Machine-learning estimates, not calculations

Compound & Space group & System & Functional & Remark & Result \\
\hline
2H-molybdenum disulfide & - & beryllium–carbon defect pair (Be_Mo–C_S) & estimated HSE & - & binding energy (positive if they attract) (Fermi level at the valence band's top) 1.52 eV \\
4H-SiC & P63mc & Ni on Si's site next to interstitial O & estimated HSE & shallow levels aren't counted & transition level above valence band (0/-1) 1.31 eV \\
sinoite (disilicon dinitride oxide) & - & sodium–vacancy defect pair (Na_Si–V_N) & ML-estimated HSE & - & binding energy (positive if they attract) (Fermi level at the conduction band's bottom) -1.05 eV \\
beta-Ga2O3 & C2/m & Be on Ga's site next to Re on Ga's site & ML-predicted HSE & - & binding energy (positive if they attract) (Be_Ga(-1) + Re_Ga(+2) → Be_Ga–Re_Ga(+1)) 0.96 eV \\